Estimates for ideal, clean interfaces

Task: estimate the ML-predicted r2SCAN+rVV10 result for MoN(10-10) (P6₃mc) on a NdS(100) (Fm-3m) substrate.
Answer: work of separation 2.18 J/m²

Q: What does ML-predicted r2SCAN+rVV10 give for ZnSe(110) (F-43m) on an AlF₃(10-14) (R-3c) substrate?
A: The work of separation is 0.53 J/m².

Task: estimate the ML-predicted r2SCAN+rVV10 result for Ti₆O(0001) (P-31c) on a HfO₂(001) (P4₂/nmc) substrate (remark: this method failed a lab check: work of separation).
Answer: work of separation 3.17 J/m²

Task: estimate the ML-predicted r2SCAN+rVV10 result for La₂BiO₂(101) (I4/mmm) on a MnTe(0001) (P6₃/mmc) substrate (remark: this method failed a lab check: work of separation).
Answer: work of separation 1.11 J/m²

Task: estimate the ML-predicted r2SCAN+rVV10 result for LiBr(110) (Fm-3m) on a HfO₂(010) (Pbca) substrate.
Answer: work of separation 1.32 J/m²

Q: What does ML-predicted r2SCAN+rVV10 give for P63/mmc Zr2InN(0001) on Fm-3m LaTe(100)?
A: The work of separation is 1.68 J/m².

Task: estimate the ML-predicted r2SCAN+rVV10 result for PrScO₃(100) (Pnma) on an OsSi(100) (P2₁3) substrate.
Answer: work of separation 2.14 J/m²

Q: What does ML-predicted r2SCAN+rVV10 give for YbHg(100) (Pm-3m) on a CoGe(100) (C2/m) substrate?
A: The work of separation is 2.92 J/m².

Task: estimate the ML-predicted r2SCAN+rVV10 result for ZnS(0001)A (P6₃mc) [4H polytype] on a MgBe₂N₂(0001) (P-3m1) substrate.
Answer: work of separation 0.33 J/m²

Q: What does ML-predicted r2SCAN+rVV10 give for InGaN₂(010) (Pmc2₁) [wurtzite (10-10)] on a Bi₂O₂Se(103) (I4/mmm) substrate?
A: The work of separation is 1.26 J/m².

Task: estimate the ML-predicted r2SCAN+rVV10 result for Fd-3m MgCu2(100) on I4/mmm Ca4P2O(001) (remark: this method failed a lab check: work of separation).
Answer: work of separation 1.38 J/m²

Q: What does ML-predicted r2SCAN+rVV10 give for AgMg(110) on CoO-ended PtCoO2(01−11) (delafossite structure) (remark: this method has passed no lab check, and failed one on pairs that react)?
A: The work of separation is 2.31 J/m².

Q: What does ML-predicted r2SCAN+rVV10 give for NbSe₂(0001) (P6₃/mmc) on a FeSn(0001) (P6/mmm) substrate?
A: The work of separation is 1.41 J/m².

Task: estimate the ML-predicted r2SCAN+rVV10 result for I41md NbP(103) on R3m NiS(02-21).
Answer: work of separation 1.69 J/m²

Task: estimate the ML-predicted r2SCAN+rVV10 result for LaAlO₃(10-14) (R-3c) on a SrMnO₃(110) (Pm-3m) substrate.
Answer: work of separation 3.6 J/m²

Q: What does ML-predicted r2SCAN+rVV10 give for Y₂C(0001) (R-3m) on a Lu(10-11) (P6₃/mmc) substrate?
A: The work of separation is 2.09 J/m².

Task: estimate the ML-predicted r2SCAN+rVV10 result for BaPd(111) (Cmcm) on a Ca₂PI(10-14) (R-3m) substrate (remark: this method failed a lab check: work of separation).
Answer: work of separation 0.65 J/m²

Q: What does ML-predicted r2SCAN+rVV10 give for Cr₅B₃(112) (I4/mcm) on a CuTe(001) (Pmmn) substrate?
A: The work of separation is 2.37 J/m².

Q: What does ML-predicted r2SCAN+rVV10 give for Zr₅Te₄(110) (I4/m) on a Pd₂B(010) (Pnnm) substrate?
A: The work of separation is 1.76 J/m².

Task: estimate the ML-predicted r2SCAN+rVV10 result for Ti₂InN(0001) (P6₃/mmc) on a TlCl(110) (Pm-3m) substrate (remark: this method failed a lab check: work of separation).
Answer: work of separation 1.73 J/m²

Task: estimate the ML-predicted r2SCAN+rVV10 result for YB₆(110) (Pm-3m) on a ZrO₂(110) (Pca2₁) substrate (remark: this method failed a lab check: work of separation).
Answer: work of separation 1.75 J/m²

Q: What does ML-predicted r2SCAN+rVV10 give for Pt₆Si₅(001) (P2₁/m) on a 4H SiC(10-10) substrate (remark: this method failed a lab check: work of separation)?
A: The work of separation is 3.29 J/m².

Task: estimate the ML-predicted r2SCAN+rVV10 result for P4/mmm CuAu(110) on P21/m ZrS3(001) (remark: this method failed a lab check: work of separation).
Answer: work of separation 0.62 J/m²

Task: estimate the ML-predicted r2SCAN+rVV10 result for Co₂B(110) (I4/mcm) on a Sr₂NI(10-14) (R-3m) substrate (remark: this method failed a lab check: work of separation).
Answer: work of separation 1.42 J/m²